Surrogate-model predictions

{"compound": "bulk hexagonal BN", "system": "Lu on B's site next to N on B's site", "method": "ML-HSE06", "remark": "shallow levels aren't counted", "0/-1 transition level relative to the CBM (downward) [eV]": 1.29}